Estimated by a model fitted to DFT

Sc on the C sublattice next to substitutional Al on the C site in 4H-SiC was studied in ML-estimated HSE06 (remark: shallow levels aren't counted), where its E_C − ε(-1/-2) equals 0.65 eV.